Estimates for ideal, clean interfaces

formula, functional, remark, work of separation W_sep [J m⁻²]
Zr₃Si(110)/LaRu₂(110) stack, ML-r²SCAN+rVV10, -, 4.41
I4/m Ti5Se4(100) on Fm-3m Rh(111), ML-r²SCAN+rVV10, -, 2.38
Fm-3m KCl(110) on P3121 BeF2(10-11), ML-r²SCAN+rVV10, -, 0.77
VN(100)/InGaN₂(010) [wurtzite (10-10)] stack, ML-r²SCAN+rVV10, this method failed a lab check: work of separation, 1.77
NbIr₃(110)/ZrMo₂O₈(001) stack, ML-r²SCAN+rVV10, this method failed a lab check: work of separation, 2.17
Pmc21 AlGaN2(010) [wurtzite (10-10)] on I41/amd TbVO4(110), ML-r²SCAN+rVV10, -, 1.21
Ta(111)/V₃S(110) stack, ML-r²SCAN+rVV10, -, 4.06
Ga(010) bonded to B-terminated rhombohedral MoB2-structured MoB₂(0001), ML-r²SCAN+rVV10, "this method has passed no lab check, and failed one on pairs that react", 2.27